{"compound": "triclinic At6CaCl8Cs5Mn3", "space_group": "P1, No. 1", "method": "ML-r2SCAN+U+rVV10", "CBM effective mass [mₑ]": 6.5}
{"compound": "ScGe on top of N-terminated diamond(111)", "method": "ML-r2SCAN with HSE06 band edges", "remark": "this method failed a lab check", "n-type barrier height [eV]": 1.30}
{"compound": "(100) cubic Mg3Pt4Sc surface", "space_group": "Im-3m, No. 229", "method": "ML-r2SCAN", "surface energy γ [J m-2]": 1.66}
{"compound": "monoclinic La2O11Zr4", "space_group": "C2/c, No. 15", "system": "temp. 300 K", "method": "ML-r2SCAN", "lattice thermal conductivity κl in the absence of isotopic disorder [W m-1 K-1]": 4.0}
{"compound": "GaAlN2", "space_group": "P3m1", "system": "Si on Al's site, in the growth that favours it most", "method": "ML-r2SCAN with HSE06 band edges", "remark": "further charges may be stable", "formation energy with the Fermi level at midgap [eV]": -0.22}
{"compound": "Li7GaSn7Se15", "space_group": "P1", "system": "Li on Se's site", "method": "ML-HSE06", "remark": "further charges may be stable", "E(+1/0) - E_VBM [eV]": 1.09}
{"compound": "monolayer InSe on ZrN(100)", "method": "ML-r2SCAN+rVV10", "unrelaxed work of adhesion [J m-2]": 1.70}
{"compound": "ZnTe(110) covered by tetragonal PbTiO3(210), coincidence cell 2", "method": "ML-r2SCAN+rVV10", "remark": "this method failed a lab check", "work of separation [J m-2]": 0.60}
{"compound": "IrTe2/ML HfSe2 contact", "method": "ML-r2SCAN+rVV10", "unrelaxed work of adhesion [J m-2]": 0.28}
{"compound": "orthorhombic BCa3F9", "space_group": "Pnma, No. 62", "method": "ML-r2SCAN", "remark": "without LO-TO splitting", "highest Γ-point phonon frequency [cm⁻¹]": 1009}
{"compound": "orthorhombic MgMnO4Ti", "space_group": "Imma, No. 74", "method": "ML-HSE06", "estimated band gap [eV]": 1.95}
{"compound": "tetragonal ErFe2Hg3Ni9Pt3", "space_group": "P4/mbm, No. 127", "method": "ML-r2SCAN", "remark": "4f levels left out", "estimated band gap [eV]": 0.00}
{"compound": "La5Cu4In", "space_group": "P-62m", "method": "ML-r2SCAN", "K0 [GPa]": 50.4}
{"compound": "amorphous Nb49Si33Bi18 oxide", "method": "ML-r2SCAN with HSE06's shift", "remark": "a learned potential made the glass; this method failed a lab check", "estimated Tauc bandgap Eg [eV]": 4.23}
{"compound": "Pd2SnP", "space_group": "Pbca", "method": "ML-r2SCAN", "plasma energy [eV]": 3.41}
{"compound": "cubic BeGe3O4", "space_group": "P-43m, No. 215", "system": "antisite oxygen on the germanium sublattice", "method": "ML-HSE06", "remark": "further charges may be stable", "E(+1/0) - E_VBM [eV]": 0.51}